Estimates for ideal, clean interfaces

At the ML-estimated r2SCAN+rVV10 level, cubic LiBr(100) deposited on tetragonal BiOCl(001) shows a separation work of 0.4 J/m2.

At the ML-estimated r2SCAN+rVV10 level, cubic RbBr(100) deposited on matlockite-type BaHCl(001) shows a separation work of 0.2 J/m2.

According to ML-estimated r2SCAN+rVV10, the CoAl(110)/Ta2O5(111) (B-type pentoxide structure) interface (remark: this method failed a lab check: a work of adhesion's change between two substrates) has an ideal work of separation (W_sep) of 1.3 J/m2.

According to ML-estimated r2SCAN+rVV10, cubic HoTe(100) deposited on tetragonal ScPO4(110) (remark: this method failed a lab check: work of separation) has a separation work of 0.7 J/m2.

According to ML-estimated r2SCAN+rVV10, cubic HfC(100) deposited on cubic HoTe(100) has a separation work of 1.1 J/m2.

According to ML-estimated r2SCAN+rVV10, hexagonal AlB2(10-12) deposited on antifluorite Na2Te(110) (remark: this method failed a lab check: work of separation) has a separation work of 0.8 J/m2.

According to ML-estimated r2SCAN+rVV10, tetragonal NbTe4(110) deposited on cubic SnTe(100) (remark: this method failed a lab check: work of separation) has a separation work of 0.3 J/m2.

At the ML-estimated r2SCAN+rVV10 level, cubic ZrMo2(110) deposited on rhombohedral RbLaO2(10-14) (remark: this method failed a lab check: work of separation) shows a separation work of 1.3 J/m2.